Surrogate-model predictions

We ran ML-estimated r2SCAN+rVV10 on ytterbium (111) on LaRh<sub>2</sub> (100) and found that its work of separation (WoS) is 2.53 J m-2. When Mo<sub>2</sub>GaC (0001) on iridium oxide (110) is calculated with ML-estimated r2SCAN+rVV10, the work of separation (WoS) is 4.33 J m-2. When gadolinium tantalate (11-1) on strontium metaniobate (011) is calculated with ML-estimated r2SCAN+rVV10, the work of separation (WoS) is 0.94 J m-2. We ran ML-estimated r2SCAN+rVV10 on the iridium (001)/molybdenum monocarbide (10−11) (tungsten carbide type) interface (remark: this method has passed no lab check, and failed one on pairs that react) and found that its interfacial cleavage energy is 5.48 J m-2.